A machine-learned model estimated all of the following values to approximate the stated functional; they are not calculations or measurements. Some random noise has been added.

For reference, the surrogate r²SCAN relaxed interfacial work of separation for Cu(111) on TeO2(101) (paratellurite type) with 7.0e14 atoms/cm² of sulfur trapped beneath the film (remark: not checked against measurements) is about 0.11 J/m².
For Al on Si's site next to Fe on Si's site in zinc-blende SiGe (F-43m, an ordered alloy), we find the surrogate HSE complex binding energy (energy released on pairing) for neutral defects to be 0.4 eV.
When the tungsten–phosphorus complex (W_Ge–P_Ge) in diamond-cubic germanium (Fd-3m) is treated with surrogate HSE, the binding energy E_b for neutral pair from neutral constituents (> 0 is attractive) is 1.37 eV.
Within the surrogate HSE approximation, the binding energy (positive if they attract) (between neutral defects) for Co on Mo's site next to interstitial Hf in 2H-MoS2 (P63/mmc) takes the value 3.81 eV.
Note on antimony on a host lattice site at the interface of Ge(110) with an overlayer of Nb2AlC (remark: an idealized interface): interface segregation energy (referenced to the dopant inside the semiconductor, negative if the best interface site attracts it) with surrogate r²SCAN is -1.4 eV.
If surrogate r²SCAN is used for MgO(001) (rock salt type) covered first with 13.6 atoms/nm² of chlorine and then with W(110) (remark: not checked against measurements), the resulting film-substrate work of separation (including relaxation, with the impurity remaining on the surface where it is more stable) is about 0.6 J/m².
The table lists the surrogate HSE pair binding energy (neutral pair from neutral constituents, > 0 is attractive) for a complex of an interstitial Sc atom and Br substituting for O in rutile TiO2 as about -0.7 eV.
